Values estimated by a neural network for materials that may not exist (not simulated directly)

| compound | space group | theory | conduction-band spin-splitting coefficient α [eV Å] |
|---|---|---|---|
| triclinic Hf3O12SnSr4 | P-1, triclinic | ML-r²SCAN + SOC | 0.0000 |
| trigonal As2Mg3S8 | P-3m1, trigonal | ML-r²SCAN + SOC | 0.0000 |
| cubic AgCs2I6Nd | Fm-3m, cubic | ML-r²SCAN + SOC | 0.0000 |
| monoclinic Ag3Cs8Ga2Se5Ta3Te12 | P21/c, monoclinic | ML-r²SCAN + SOC | 0.0000 |